Estimates for ideal, clean interfaces

At the estimated r²SCAN+rVV10 level, a ZrB12(100)/MnS(100) stack (remark: this method failed a lab check: work of separation) shows a W_sep of 1.72 J m⁻².

According to estimated r²SCAN+rVV10, a NaErS2(10-14)/CuGaSe2(110) stack has a W_sep of 0.56 J m⁻².

According to estimated r²SCAN+rVV10, a Pt3Ge(101)/CuTe(001) stack has a W_sep of 0.91 J m⁻².

At the estimated r²SCAN+rVV10 level, a TbMg(100)/ZrSe3(001) stack (remark: this method failed a lab check: work of separation) shows a W_sep of 2.87 J m⁻².